orthorhombic Rh8Zn5C4(010) surface (Cmmm)
functional: ML-RPBE
RPBE adsorption energy of N: 0.54 eV

orthorhombic LaPdZn2(010) surface (Cmcm)
functional: ML-r2SCAN meta-GGA
ΔE_H* (r2SCAN): -0.47 eV

orthorhombic YFe2Co5B2(021) surface (Cmmm)
functional: an ML model of the study of adsorption in HSE06+D4 (starting from r2SCAN's structures)
adsorption energy of hydrogen from HSE06 with the D4 dispersion correction: -1.05 eV

tetragonal ThNi2Ge2(112) surface (P4/nmm)
functional: ML-RPBE
RPBE adsorption energy of H: -0.43 eV

orthorhombic Mg6Rh5Au(501) surface (C222)
functional: ML-r2SCAN meta-GGA
OOH adsorption energy (r2SCAN): 2.44 eV

CeNi4Cd (F-43m), (100) surface
functional: an ML model of the study of adsorption in HSE06+D4 (starting from r2SCAN+rVV10's structures)
ΔE_ads(CO) at the HSE06-D4 level: -2.32 eV

NiZnSb (F-43m), (210) surface
functional: ML-r2SCAN meta-GGA
H2O adsorption energy (r2SCAN): -0.55 eV

trigonal La4TaCo4SiB2(10-11) surface (P3m1)
functional: ML-RPBE
RPBE adsorption energy of H: -0.73 eV